Surrogate-model predictions

wurtzite ZnO, (Cu_Zn–Fe_Zn) defect complex by ML-estimated hybrid DFT (HSE06) => binding energy (positive if they attract) (Cu_Zn(0) + Fe_Zn(0) → Cu_Zn–Fe_Zn(0)) 0.24 eV
zinc-blende CdTe, tellurium-vacancy-assisted migration of tellurium-site carbon, q = +2 by estimated DFT (r2SCAN) => migration barrier 1.37 eV
zinc-blende Si0.5Ge0.5, (Pd_Ge–Sb_Si) defect complex, alloy with ordered site occupancy by estimated hybrid DFT (HSE06) (remark: shallow levels aren't counted) => transition level above valence band (0/-1) 0.65 eV
wurtzite AlN, aluminum-vacancy-assisted migration of aluminum-site molybdenum, q = 0 by ML-estimated hybrid DFT (HSE06) => migration barrier 3.1 eV